Machine-learning estimates, not calculations

{"compound": "polar orthorhombic hafnia", "space_group": "Pca21, #29", "system": "hafnium-site yttrium complexed with an interstitial lithium atom", "method": "ML-estimated HSE06", "remark": "shallow levels aren't counted", "E(0/-2) - E_VBM [eV]": 5.61}